Estimates, from a fitted model

Columns: ML-estimated lattice contribution to the thermal conductivity [W m⁻¹ K⁻¹]; ML-estimated enthalpy of formation from the elements [eV/at.]; ML-estimated volume per atom [Å³]; ML-estimated θ_D [K]; ML-estimated modulus of rigidity [gigapascals]
K3Al2N3 (potassium aluminum nitride) = 4.22 -0.8 16.3 420 29.8
Mn0.42Fe0.58Ge0.6 = 3.43 -0.15 13.1 370 59
Ca0.686Sb12.08S0.294Ru4 = 1.56 -0.29 23 270 50
Ba2Cr0.6Bi1.4Se5 (barium chromium bismuth selenide) = 0.62 -1.2 29 180 20.9
RuGe0.08Sb2Te0.92 = 1.41 -0.29 24 230 39.5
LaRuGe3 (lanthanum ruthenium germanide) = 4.21 -0.66 19.6 300 47.6
Ba5In2Sb6 (barium indium antimonide) = 0.72 -1.0 37 180 19.1
SnBiSe3 (tin bismuth selenide) = 0.85 -0.39 28 180 18.1
intermetallic CuNi2 = 16.7 -0.01 11.2 420 70
ZnGeTe2Se = 1.37 -0.37 28 200 16.4
Cu0.01Bi2S2.94O0.06 = 0.88 -0.32 25 190 19.9
Cu0.01Bi2Te2.79Se0.21 = 0.77 -0.17 33 160 18.6
Cd1 Se2 Te1 (Im-3, cubic) = 0.89 -0.29 28 170 14.4
Mn2VAl0.94B0.06 (manganese vanadium aluminum boride) = 17.2 -0.35 13.3 500 82
Fe1.77Zn0.96Ru0.2619Al0.0081P = 4.59 -0.39 12.5 400 72
Cu0.01Bi2S2.25O0.75 = 1.14 -0.58 23 190 24.3
Na3ErSb2 (sodium erbium antimonide) = 1.43 -0.72 27 240 21.8
intermetallic CaSn2Cu2 = 2.72 -0.33 21 240 23.4
AgSe (silver selenide) (I4/mcm, tetragonal) = 0.58 -0.10 23 150 11.6
Ge1 Mn1 Te3 (R-3, rhombohedral) = 1.22 -0.29 29 180 15.8
OsP3 (osmium phosphide) = 26.5 -0.58 15.2 500 130
As1 Er1 Pt1 (F-43m, cubic) = 2.93 -1.3 20 250 54
Ag2SnHgTe4 (silver tin mercury telluride) = 0.51 -0.15 32 150 13.5
Ca(SrSb)2 = 1.43 -1.1 36 210 18.6